1. La₅Ir₂Sn (I4/mcm, no. 140): ML-r2SCAN meta-GGA elastic constant (C12) 46 GPa
2. La6AgGa2 (Immm): ML-r2SCAN meta-GGA elastic constant (C12) 28 GPa
3. FPt₂Au₂ (C2/m, no. 12): ML-r2SCAN meta-GGA elastic constant (C12) 134 GPa
4. MnNi₆Ge₄ (P-6m2, no. 187): ML-r2SCAN meta-GGA elastic constant (C12) 140 GPa
5. La9HfIn2 (P4/mmm): ML-r2SCAN meta-GGA elastic constant (C12) 27 GPa
6. EuCa (P4/mmm, no. 123): ML-r2SCAN meta-GGA elastic constant (C12) 9 GPa
7. Mn₃Cd₄GaO₁₆ (R-3, no. 148): ML-r2SCAN+U elastic constant (C12) 96 GPa
8. NdTe₄In (F-43m, no. 216): ML-r2SCAN meta-GGA elastic constant (C12) 33 GPa
9. Ba₄ZrSb₄ (P-1, no. 2): ML-r2SCAN meta-GGA elastic constant (C12) 20 GPa
10. Ca₃La₂GdY₆Mg₁₆ (P1, no. 1): ML-r2SCAN meta-GGA elastic constant (C12) 25 GPa
11. CuNb₂BSe₂ (P3m1, no. 156): ML-r2SCAN meta-GGA elastic constant (C12) 82 GPa
12. Al₂PtO₆ (P4₂/mnm, no. 136): ML-r2SCAN meta-GGA elastic constant (C12) 205 GPa